Approximate values: calculated results with some random noise added.

The value we adopt for the approximate r2SCAN meta-GGA unrelaxed work of separation of the interface between crystalline IrRu and a-ZrO$_{2}$, with 2 O/nm² at the interface (remark: a learned potential made the glass) is about 1.48 J m⁻².
Next is molybdenum in aluminum at 750 K, where approximate r2SCAN meta-GGA puts the segregation energy at the most favorable site at -0.34 eV.
Within approximate r²SCAN with HSE06 band edges, the n-type Schottky barrier height for the Si (100)/α-FeSi$_{2}$ interface, with Au segregated at the interface (remark: this method failed its lab check) comes to 0.41 eV.
Estimated barrier height for holes going from the film to the substrate for I$\bar{4}$2m Cu$_{2}$CdGeTe$_{4}$ (001)/Fm$\bar{3}$m K$_{2}$O (110) (approximate r²SCAN+rVV10 with HSE06 band edges): about 1.59 eV.
For reference, the approximate r²SCAN+rVV10 with HSE06 band edges barrier height for holes going from the bottom layer to the top layer for 1L-MoS$_{2}$/1L-MoO$_{3}$ (remark: unreliable, as it has next to no gap; this method failed a lab check: barrier for holes) is about -2.88 eV.
With the approximate HSE06 + SOC functional, the barrier height for holes going from the first layer to the second layer for Ga$_{0.8125}$In$_{0.1875}$P/GaP$_{0.125}$As$_{0.875}$ (substrate: AlAs$_{0.5}$P$_{0.5}$(110)) works out to -0.47 eV.
Approximate r²SCAN with HSE06 band edges n-type Schottky barrier height for Ni3B on AlGaSb2(001) (remark: this method failed its lab check): 0.37 eV.
For the p-type Schottky barrier height of the AlN (0001)/PdSi interface (remark: this method failed its lab check), approximate r²SCAN with HSE06 band edges yields about 2.63 eV.
Our approximate r2SCAN meta-GGA estimate of the migration barrier in all three dimensions for Vac$_\text{In}$-mediated Ga$_\text{In}$ diffusion in zinc-blende indium phosphide (F$\bar{4}$3m, cubic, q = -3) is about 2.4 eV.
With the approximate HSE06 + SOC functional, the barrier height for holes going from the first layer to the second layer for AlP$_{0.6875}$As$_{0.3125}$/AlP$_{0.25}$As$_{0.75}$ (substrate: AlAs$_{0.3125}$P$_{0.6875}$(001)) works out to -0.4 eV.
If you need the segregation energy relative to bulk germanium for P in place of Ge or Si at the interface of Ge on Si(111) (1.95×10¹⁴ per cm²), approximate r2SCAN meta-GGA gives -0.35 eV.
The entry for Ga$_{0.75}$Al$_{0.25}$Sb/Ga$_{0.9375}$Al$_{0.0625}$Sb (substrate: Al$_{0.25}$Ga$_{0.75}$Sb(110)) records the approximate HSE06 + SOC barrier height for holes going from the first layer to the second layer as about -0.1 eV.
If approximate HSE06 hybrid DFT is used for F on O's site next to a vacancy of Al in α-Al2O3 (R-3c) (remark: the host may rearrange around F_O–v_Al(+2); the host may rearrange around F_O–v_Al(+1)), the resulting trap level E$_{t}$ − E$_{v}$ (2+/1+) is -0.1 eV.
Going by approximate HSE06 hybrid DFT, the binding energy (positive if bound) for neutral defects for As on B's site next to Be on B's site in cubic BAs (F-43m) should be 1.54 eV.
For F-43m GaAs(110) on Fm-3m Rb2SnCl6(110), the barrier height for holes going from the film to the substrate expected from approximate r²SCAN+rVV10 with HSE06 band edges is about 2.9 eV.
